Estimates for ideal, clean interfaces

Within ML-r2SCAN+rVV10, a film of tetragonal BaMoO$_4$(101) on cubic BaZrO$_3$(110) is found to have a work of separation of 0.8 J/m².

Within ML-r2SCAN+rVV10, P-1 Te3SeO8(001) on P-31m Li2ZrF6(10-11) is found to have a work of separation of 0.4 J/m².